UHf2KTe7Se4 (Pm)
functional: ML-r²SCAN+rVV10
phonon free energy at 200 K: -17.4 meV per atom

Ba4LiAs3O12 (Im-3m)
functional: ML-r2SCAN
phonon free energy at 200 K: 46.0 meV per atom

FeLa3GeS7 (P6_3)
functional: ML-r2SCAN
phonon free energy at 200 K: 11.3 meV per atom

Ni4Sc3Er3O12 (Cmc2_1)
functional: ML-r²SCAN+U
phonon free energy at 200 K: 49.3 meV per atom

WAl2SeO8 (C2/c)
functional: ML-r2SCAN
phonon free energy at 200 K: 74.2 meV per atom

W3Ca2O8 (P6_3)
functional: ML-r²SCAN+U
phonon free energy at 200 K: 57.3 meV per atom

Sn9TiO20 (Cmmm)
functional: ML-r2SCAN
phonon free energy at 200 K: 62.7 meV per atom

FeLu3O6 (Cmc2_1)
functional: ML-r²SCAN+U
phonon free energy at 200 K: 48.2 meV per atom

SnTeSe4 (C2/m)
functional: ML-r²SCAN+rVV10
phonon free energy at 200 K: -9.9 meV per atom

HgSr7Te7 (P4/nmm)
functional: ML-r2SCAN
phonon free energy at 200 K: -25.2 meV per atom

Ni6CuBaS16 (I4/m)
functional: ML-r²SCAN+rVV10
phonon free energy at 200 K: 30.2 meV per atom

PbSe2 (lead diselenide) (P6_3mc)
functional: ML-r²SCAN+rVV10
phonon free energy at 200 K: -20.8 meV per atom

CsAs2Te4 (P1)
functional: ML-r²SCAN+rVV10
phonon free energy at 200 K: -29.2 meV per atom

HfGeB2O6 (P3m1)
functional: ML-r2SCAN
phonon free energy at 200 K: 85.5 meV per atom

AgLuHfTe4 (Imma)
functional: ML-r2SCAN
phonon free energy at 200 K: -21.8 meV per atom

CrTeS4 (P2/m)
functional: ML-r²SCAN+rVV10
phonon free energy at 200 K: 24.4 meV per atom

MnSm3BS7 (P6_3)
functional: ML-r2SCAN
phonon free energy at 200 K: 23.5 meV per atom

AlAgGe2As4 (I-4)
functional: ML-r2SCAN
phonon free energy at 200 K: 9.0 meV per atom

Ti4Ca3Li8Ba3N12 (Pmc2_1)
functional: ML-r2SCAN
phonon free energy at 200 K: 55.4 meV per atom

Zn2HgMgSe4 (I-42m)
functional: ML-r2SCAN
phonon free energy at 200 K: -3.4 meV per atom

Gd6SiGe3Bi2O20 (P2_1/c)
functional: ML-r2SCAN
phonon free energy at 200 K: 50.8 meV per atom

WTbB4 (Pbam)
functional: ML-r2SCAN
phonon free energy at 200 K: 78.9 meV per atom

Na3Li2Tc5O20 (R3)
functional: ML-r2SCAN
phonon free energy at 200 K: 54.1 meV per atom

VSiF6 (R-3)
functional: ML-r²SCAN+U
phonon free energy at 200 K: 61.2 meV per atom

NiPO4Au (P-1)
functional: ML-r²SCAN+U
phonon free energy at 200 K: 67.2 meV per atom

Na3InP2O8 (P2_1)
functional: ML-r²SCAN+U
phonon free energy at 200 K: 67.0 meV per atom

Sc2MgBa2O6 (P1)
functional: ML-r2SCAN
phonon free energy at 200 K: 43.9 meV per atom

Nb4BN3 (Pm-3m)
functional: ML-r2SCAN
phonon free energy at 200 K: 55.1 meV per atom

Tl7CdTe3Rh8 (P6_3/mmc)
functional: ML-r²SCAN+rVV10
phonon free energy at 200 K: -21.7 meV per atom

Gd11Y5O24 (C2)
functional: ML-r2SCAN
phonon free energy at 200 K: 42.8 meV per atom

NaPrHgSe3 (Cmcm)
functional: ML-r²SCAN+rVV10
phonon free energy at 200 K: -17.8 meV per atom

SrNiRuN2O10 (P1)
functional: ML-r²SCAN+U
phonon free energy at 200 K: 75.8 meV per atom